Compound & Symmetry & Functional & N(E$_{F}$) [per eV per atom] \\
\hline
trigonal Nb-Al-Fe-Cu compound Nb$_{10}$Al$_{4}$Fe$_{5}$Cu & No. 156 & ML-r2SCAN & 0.561 \\
rhombohedral Pt$_{3}$Se$_{4}$ (platinum selenide) & No. 166 & ML-r2SCAN+rVV10 & 0.293 \\
tetragonal In$_{5}$SbO$_{4}$ & No. 129 & ML-r2SCAN & 0.182 \\
tetragonal Sr-Zn-Ga compound SrZn$_{3}$Ga & No. 107 & ML-r2SCAN & 0.409 \\